Surrogate-model predictions

diamond cubic Si (Fd-3m), extra H atom between lattice sites directly beside a single Se atom replacing Si; ML-estimated HSE06; energy released by the reaction Se_Si(+1) + H_i(-1) → Se_Si–H_i(0): 1.42 eV
4H-SiC, single C interstitial and substitutional Bi on the C site on neighbouring sites; estimated HSE06; defect-pair binding energy for Bi_C(+1) + C_i(+2) → Bi_C–C_i(+3): -0.31 eV
baddeleyite-type HfO2, Al_Hf substitutional defect next to an extra N atom between lattice sites; ML-HSE06; binding energy for Al_Hf(-1) + N_i(+3) → Al_Hf–N_i(+2): 2.76 eV
monoclinic ZrO2 (P21/c), Sc on the Zr site next to substitutional W on the Zr sublattice; ML-predicted HSE06; energy released by the reaction Sc_Zr(-1) + W_Zr(+2) → Sc_Zr–W_Zr(+1): 0.55 eV
θ-Al2O3, Mg on Al's site next to interstitial Mn; ML-estimated HSE06; complex binding energy, Mg_Al(-1) + Mn_i(0) → Mg_Al–Mn_i(-1): 0.25 eV
β-Ga2O3, one Zn atom in place of a host Ga atom in the first coordination shell of an extra N atom between lattice sites; ML-HSE06; charge-neutral pair binding energy: 2.15 eV
wurtzite GaN, nearest-neighbor pair of chlorine in place of one nitrogen atom and carbon at a nitrogen site; ML-estimated HSE06; stabilization energy of the pair in C_N(-1) + Cl_N(+2) → C_N–Cl_N(+1): 1 eV